Machine-learning estimates, not calculations

Within estimated DFT-HSE06, a Lu atom occupying a Ga lattice site adjacent to the O interstitial in zinc-blende GaAs in No. 216 is found to have a binding energy (positive if they attract) (Lu_Ga(0) + O_i(0) → Lu_Ga–O_i(0)) of 0.34 eV.
Antisite Si on the C sublattice adjacent to the Fe interstitial in 4H-SiC in No. 186 was studied in ML-estimated DFT-HSE06, where its binding energy (positive if they attract) (Si_C(0) + Fe_i(+2) → Si_C–Fe_i(+2)) equals 1.18 eV.
Within ML-predicted DFT-HSE06, C on P's site next to Hf on In's site in zinc-blende InP in F-43m is found to have a binding energy (positive if they attract) (C_P(-1) + Hf_In(+1) → C_P–Hf_In(0)) of 0.42 eV.
Within surrogate DFT-HSE06, Mg on Hf's site next to Ni on Hf's site in monoclinic HfO2 in P21/c is found to have a binding energy (positive if they attract) (Mg_Hf(-2) + Ni_Hf(-3) → Mg_Hf–Ni_Hf(-5)) of -0.95 eV.
A Be atom occupying a Ge lattice site adjacent to a Zr atom occupying a Ge lattice site in argutite (GeO₂) was studied in surrogate DFT-HSE06, where its binding energy (positive if they attract) (Be_Ge(-2) + Zr_Ge(0) → Be_Ge–Zr_Ge(-2)) equals 0.29 eV.
Al on Hf's site next to interstitial K in HfZrO4 in Pc (an ordered alloy) was studied in ML-DFT-HSE06, where its binding energy (positive if they attract) (between neutral defects) equals 5.22 eV.
Within surrogate DFT-HSE06, B on Al's site next to interstitial C in alpha-Al2O3 in R-3c is found to have a binding energy (positive if they attract) (B_Al(-1) + C_i(-2) → B_Al–C_i(-3)) of 1.9 eV.
Within ML-DFT-HSE06, a Na atom occupying a Zn lattice site adjacent to a Nb atom occupying a Zn lattice site in wurtzite ZnO is found to have a binding energy (positive if they attract) (Na_Zn(-1) + Nb_Zn(+1) → Na_Zn–Nb_Zn(0)) of 0.58 eV.
Within ML-estimated DFT-HSE06, a K atom occupying a Ga lattice site adjacent to a Lu atom occupying an In lattice site in CuAu-I ordered In₀.₅Ga₀.₅As (ordered arrangement of the alloy atoms) is found to have a binding energy (positive if they attract) (K_Ga(-2) + Lu_In(0) → K_Ga–Lu_In(-2)) of -0.07 eV.
Within ML-predicted DFT-HSE06, a Ga atom occupying a Sn lattice site adjacent to a Lu atom occupying a Sn lattice site in tetragonal SnO is found to have a binding energy (positive if they attract) (Ga_Sn(-1) + Lu_Sn(-1) → Ga_Sn–Lu_Sn(-2)) of -0.13 eV.
Within ML-DFT-HSE06, an Y atom occupying a La lattice site adjacent to the Co interstitial in hexagonal La₂O₃ in No. 164 is found to have a binding energy (positive if they attract) (between neutral defects) of 0.22 eV.
A Ca atom occupying a Ti lattice site adjacent to the H interstitial in rutile (TiO₂) was studied in surrogate DFT-HSE06, where its binding energy (positive if they attract) (Ca_Ti(-2) + H_i(+1) → Ca_Ti–H_i(-1)) equals 0.15 eV.
Within surrogate DFT-HSE06, the Cl interstitial adjacent to the Fe interstitial in diamond cubic Si is found to have a binding energy (positive if they attract) (Cl_i(0) + Fe_i(0) → Cl_i–Fe_i(0)) of 0.7 eV.
P on C's site next to interstitial Cr in C in Fd-3m was studied in ML-predicted DFT-HSE06, where its binding energy (positive if they attract) (P_C(+1) + Cr_i(+1) → P_C–Cr_i(+2)) equals -0.85 eV.
Within ML-estimated DFT-HSE06, a F atom occupying an O lattice site adjacent to a Fe atom occupying a Sr lattice site in antiferrodistortive SrTiO₃ is found to have a binding energy (positive if they attract) (between neutral defects) of 0.47 eV.
Within ML-predicted DFT-HSE06, Cl on S's site next to Mg on Mo's site in 2H-MoS2 in P63/mmc is found to have a binding energy (positive if they attract) (between neutral defects) of 2.02 eV.
A S atom occupying a N lattice site adjacent to the O interstitial in β-Si₃N₄ was studied in ML-predicted DFT-HSE06, where its binding energy (positive if they attract) (S_N(-1) + O_i(-2) → S_N–O_i(-3)) equals 0.11 eV.
A Na atom occupying a Ga lattice site adjacent to a P atom occupying an O lattice site in monoclinic Ga₂O₃ was studied in surrogate DFT-HSE06, where its binding energy (positive if they attract) (Na_Ga(0) + P_O(+5) → Na_Ga–P_O(+5)) equals 5.77 eV.
An Ag atom occupying a La lattice site adjacent to a Li atom occupying a La lattice site in rhombohedral LaAlO₃ in No. 167 was studied in ML-estimated DFT-HSE06, where its binding energy (positive if they attract) (Fermi level at the valence band's top) equals 0.64 eV.
Within surrogate DFT-HSE06, C on As's site next to Zn on Al's site in zinc-blende AlAs in F-43m is found to have a binding energy (positive if they attract) (between neutral defects) of -0.5 eV.
A substitutional S atom adjacent to the Co interstitial in Ge-I was studied in ML-estimated DFT-HSE06, where its binding energy (positive if they attract) (Fermi level at the conduction band's bottom) equals 0.74 eV.
Within ML-estimated DFT-HSE06, a K atom occupying a Sn lattice site adjacent to a La atom occupying a Sn lattice site in rutile SnO₂ is found to have a binding energy (positive if they attract) (K_Sn(-3) + La_Sn(-1) → K_Sn–La_Sn(-4)) of -0.86 eV.
Within ML-DFT-HSE06, a Ta atom occupying a Ga lattice site adjacent to a Ga-site vacancy in InGaZnO₄ in No. 10 (ordered arrangement of the alloy atoms) is found to have a binding energy (positive if they attract) (Fermi level at the conduction band's bottom) of 2.7 eV.
An As atom occupying a Sc lattice site adjacent to a Sc-site vacancy in cubic Sc₂O₃ in No. 206 was studied in ML-predicted DFT-HSE06, where its binding energy (positive if they attract) (As_Sc(-2) + v_Sc(-3) → As_Sc–v_Sc(-5)) equals -1 eV.
An As atom occupying a F lattice site adjacent to a W atom occupying a Ca lattice site in fluorite CaF₂ was studied in ML-predicted DFT-HSE06, where its binding energy (positive if they attract) (As_F(-1) + W_Ca(+2) → As_F–W_Ca(+1)) equals 2.93 eV.
A Hf atom occupying a Si lattice site adjacent to the Cu interstitial in sinoite (Si₂N₂O) was studied in estimated DFT-HSE06, where its binding energy (positive if they attract) (Hf_Si(0) + Cu_i(+2) → Hf_Si–Cu_i(+2)) equals 0.36 eV.
A Nb atom occupying an In lattice site adjacent to a Zr atom occupying an In lattice site in bixbyite In₂O₃ in No. 206 was studied in ML-predicted DFT-HSE06, where its binding energy (positive if they attract) (between neutral defects) equals -0.56 eV.
An As atom occupying an O lattice site adjacent to a Lu atom occupying a Zr lattice site in monoclinic ZrO₂ in No. 14 was studied in ML-predicted DFT-HSE06, where its binding energy (positive if they attract) (As_O(+5) + Lu_Zr(-1) → As_O–Lu_Zr(+4)) equals 1.34 eV.
Sc on Zn's site next to W on Zn's site in zinc-blende ZnS in F-43m was studied in estimated DFT-HSE06, where its binding energy (positive if they attract) (Fermi level at the valence band's top) equals -0.7 eV.
Within ML-predicted DFT-HSE06, a F atom occupying an O lattice site adjacent to the C interstitial in quartz (SiO₂) in No. 154 is found to have a binding energy (positive if they attract) (Fermi level at the conduction band's bottom) of -0.02 eV.
Al on W's site next to As on Se's site in 2H-WSe2 in P63/mmc was studied in ML-estimated DFT-HSE06, where its binding energy (positive if they attract) (Fermi level at the conduction band's bottom) equals -1.32 eV.
Within estimated DFT-HSE06, a Be atom occupying a Ga lattice site adjacent to a Ca atom occupying a Ga lattice site in zinc-blende GaSb in No. 216 is found to have a binding energy (positive if they attract) (Be_Ga(-1) + Ca_Ga(-1) → Be_Ga–Ca_Ga(-2)) of -0.11 eV.